# Approximate values from a learned model for known or invented materials (not simulated directly)

Crystal	Theory	Interface dipole [eV]
LaNbO4(110)/rhombohedral Ga2O3(01-12) stack, coincidence cell 2	ML-r²SCAN+rVV10	-2.07
Ag2SO4(011)/Nb2O5(001) stack	ML-r²SCAN+rVV10	-0.76
MnTiO3(01-12)/BaNiO3(10-10) stack	ML-r²SCAN+rVV10	1.94
F-43m BeS(110) on Ia-3 Lu2O3(100)	ML-r²SCAN+rVV10	1.69